ML-DD-r²SCANH with spin-orbit coupling predicts that Be3SiPS2Cl3 in Fmm2 has a predicted electronic band gap of 5.0 eV. ML-HSE06 gives Ba2Y4Mn2S5O5 in Pm, #6 a predicted electronic band gap of 2.9 eV. ML-HSE06 predicts that hydroxylborite (Mg3(BO3)(OH)3) has a predicted electronic band gap of 6.1 eV. ML-DD-r²SCANH with spin-orbit coupling predicts that Cd3GaAsSe2S in Pmm2, #25 has a predicted electronic band gap of 1.4 eV. ML-HSE06 gives Fe4Al2O9 in P-3c1, #165 a predicted electronic band gap of 3.4 eV. ML-HSE06 gives LiEuBr4 in I41/a, #88 a predicted electronic band gap of 1.1 eV. ML-HSE06 gives Rb3Rh2I9 in R-3c, #167 a predicted electronic band gap of 1.8 eV. ML-HSE06 gives Na3CaVN3 in R-3, #148 a predicted electronic band gap of 1.6 eV. ML-HSE06 predicts that Bi2ZrTiO7 in P21/c, #14 has a predicted electronic band gap of 3.9 eV. ML-HSE06 gives Mg2P2Te6 in C2/m, #12 a predicted electronic band gap of 1.7 eV. ML-HSE06 gives Mn2SnGe3S3O9 in Pmm2, #25 a predicted electronic band gap of 1.6 eV. ML-HSE06 predicts that Nd2OSe2 in Ibam (remark: 4f levels left out) has a predicted electronic band gap of 1.4 eV. ML-HSE06 gives CaAg2GeSe3S in P1, #1 a predicted electronic band gap of 1.0 eV. ML-HSE06 predicts that Zn9Si3Cl2F4 in Immm, #71 has a predicted electronic band gap of 0.8 eV. ML-HSE06 gives Sc2PaMoO8 in Cmmm a predicted electronic band gap of 2.0 eV. ML-DD-r²SCANH with spin-orbit coupling predicts that Li4Ag(C6H4O3N)4(OH)·3H2O in P1, #1 has a predicted electronic band gap of 4.6 eV.